Approximate values: calculated results with some random noise added.

With approximate DFT-r2SCAN, the change in the band discontinuities ΔE<sub>v</sub> and ΔE<sub>c</sub> (Al<sub>0.25</sub>Ga<sub>0.75</sub>As minus GaAs) for B in place of Al or Ga at the interface of Al0.25Ga0.75As on GaAs(001) (0.78×10¹⁴ per cm²) is about -0.01 eV.
The approximate DFT-r2SCAN result for the (+/0) thermodynamic transition level above the valence band edge of a pair made of a C-for-Si substitution and F at an interstitial site in α-quartz SiO<sub>2</sub> (remark: C_Si–F_i(+1) can rearrange into a lower defect; C_Si–F_i(0) can rearrange into a lower defect; C_Si–F_i can rearrange into a lower defect) is 0.7 eV.
With the approximate DFT-r2SCAN functional, the lowest energy found at a separation of 3.96 Å relative to the nearest-neighbor pair (charge state 0) for a pair made of a F-for-O substitution and a Ga-for-Zr substitution in baddeleyite (ZrO<sub>2</sub>) works out to about 0.48 eV.
Going by approximate r2SCAN (VASP, relaxed, spin orbit: False), the Φ<sub>Bn</sub> shift for substitutional In on Si site 1 of plane 3, with 4 Si nearest neighbors, in sample 11 of an amorphous Ti<sub>0.50</sub>Si<sub>0.50</sub> contact to Si should be 0.09 eV.
The approximate DFT-r2SCAN migration barrier in all three dimensions for Ru interstitial migration in ordered zinc-blende SiGe (neutral, unpaired electrons: 2) (remark: The search reached its limit of time before it had tried every likely hop, so a lower path is likelier than usual) is about 1.34 eV.
Property: (-/2-) thermodynamic transition level above the valence band edge; system: an arsenic–boron divacancy in c-BAs (remark: v_As–v_B(-1) can rearrange into a lower defect; v_As–v_B(-2) can rearrange into a lower defect; v_As–v_B can rearrange into a lower defect); approximate DFT-r2SCAN value: about 0.6 eV.
For the Be-on-Ga or Be-on-In substitutional defect at the interface of In<sub>0.25</sub>Ga<sub>0.75</sub>As on (001) GaAs (1.56×10¹⁴ cm⁻²), the approximate DFT-r2SCAN segregation energy from bulk GaAs is about -0.05 eV.
The entry for Cu with Bi in solid solution (600 K) records the approximate DFT-r2SCAN free energy change per solute atom on segregation from the bulk to grain boundaries as about -0.93 eV.
In the approximate DFT-HSE06 description of Cl as an interstitial at the interface of Si on Si0.75Ge0.25(001) (1.66×10¹⁴ per cm²) (remark: the alloy is an ordered stand-in), the segregation energy from bulk Si is -0.1 eV.
For a Σ5(310) boundary in molybdenum modeled in a 2-fold cell with an interstitial carbon impurity at site 3, approximate DFT-r2SCAN gives the ΔE<sub>seg</sub> per defect as about -2.36 eV.
